Properties predicted by machine learning for materials that may not exist (not simulated directly)

Task: estimate the ML-r2SCAN meta-GGA result for In3Au9Ca2 (space group P-3m1).
Answer: best-axis ρλ 14.8 ×10⁻¹⁶ Ω m²

Q: What does ML-r2SCAN meta-GGA give for Cu2Mg7Ge2 (space group C2/m)?
A: The best-axis ρλ is 15.5 ×10⁻¹⁶ Ω m².

Task: estimate the ML-r2SCAN meta-GGA result for YPt6Al4 (space group P-6m2).
Answer: best-axis ρλ 16.4 ×10⁻¹⁶ Ω m²

Task: estimate the ML-r2SCAN meta-GGA result for Ba2Mg4AgAu3 (space group P-4m2).
Answer: best-axis ρλ 15.2 ×10⁻¹⁶ Ω m²